Machine-learning estimates, not calculations

Crystal, Space group, Case, Method, Result
antiferrodistortive SrTiO3, -, complex of an O_Sr substitution and Sn on the Ti site, ML-HSE06, binding energy associated with O_Sr(+1) + Sn_Ti(0) → O_Sr–Sn_Ti(+1) 0.08 eV
w-AlN, -, Si on the Al site neighboring vanadium at an interstitial site, surrogate HSE06, "association energy (positive = bound) for p-type limit, E_F = E_v -1.58 eV"
InGaZnO4, P2/m, "extra, interstitial N atom beside substitutional Al on the In sublattice, an ordered alloy", ML-estimated HSE06, binding energy (positive if they attract) (Al_In(0) + N_i(+2) → Al_In–N_i(+2)) 0.68 eV
4H-SiC, P63mc, first-neighbour pair formed by the Sn_C substitutional defect and a single Mg atom replacing Si, ML-HSE06, reaction energy gain for Mg_Si(0) + Sn_C(+1) → Mg_Si–Sn_C(+1) 2.36 eV
quartz-type GeO2, -, As atom occupying a Ge site next to P replacing an O atom, ML-estimated HSE06, binding energy (attraction positive) for As_Ge(+1) + P_O(0) → As_Ge–P_O(+1) 0.92 eV
alpha-Al2O3, R-3c, complex of the Ga_Al substitutional defect and Cr at an interstitial site at nearest-neighbour separation, estimated HSE06, binding energy in the neutral charge state 0.35 eV
monoclinic HfO2, -, substitutional calcium on the hafnium sublattice next to substitutional tellurium on the oxygen sublattice, ML-estimated HSE06, stabilization energy of the pair in Ca_Hf(-2) + Te_O(0) → Ca_Hf–Te_O(-2) 0.59 eV
zinc-blende ZnS, -, complex of F at a S site and interstitial C, ML-estimated HSE06, complex binding energy for total charge -1 2.88 eV